Rough figures, taken from calculations and perturbed at random.

The predicted E$_{seg}$ per defect for the second variant of the Σ17(530) grain boundary in tungsten with boron occupying interstice 1 and carbon occupying interstice 2, using approximate r2SCAN (Ansatz, on a learned potential's structure, mesh ang: 32), is -3.58 eV.
At the approximate HSE06 hybrid DFT level, the partitioning energy (bulk Al$_{0.25}$Ga$_{0.75}$As minus bulk GaAs) for Al$_{0.25}$Ga$_{0.75}$As on GaAs(001) with Cu incorporated interstitially at the interface (at a coverage of 1.56 × 10¹⁴ atoms cm⁻²) is about -0.17 eV.
Entry for Ga in place of Ge or Si at the interface of Si0.75Ge0.25 on Si(001) (1.69×10¹⁴ per cm²) (remark: the alloy is an ordered stand-in): approximate r2SCAN meta-GGA dopant segregation energy (interface minus Si bulk) = -0.09 eV.
This section concerns an In$_{0.5}$Al$_{0.5}$P/In$_{0.125}$Al$_{0.875}$As$_{0.6875}$P$_{0.3125}$ heterostructure grown on GaAs(001), whose valence band step from In$_{0.125}$Al$_{0.875}$As$_{0.6875}$P$_{0.3125}$ to In$_{0.5}$Al$_{0.5}$P in approximate HSE06 with spin–orbit coupling is -0.4 eV.
The approximate r2SCAN meta-GGA result for the dopant energy on the N sublattice deep inside GaN, relative to the primary interface site of substitutional Sb on the N site at the AlN/GaN(0001) interface (at a coverage of 2.85 × 10¹⁴ atoms cm⁻²) is 0.01 eV.
The approximate r2SCAN meta-GGA data give the upper-bound estimate of the three-dimensional migration energy barrier for C migration by the vacancy mechanism in TaN (P-6m2, WC-type, on N's site, paired with a vacancy of N) as 7.9 eV.
Method: approximate HSE06 (VASP, unrelaxed); property: shift in the Schottky barrier for electrons; structure: In for Si in the film (site 1, with 3 Ti and 3 Si as neighbours) at a contact of amorphous Ti0.50Si0.50 on Si, wide sample 5; value: about 0.0 eV.
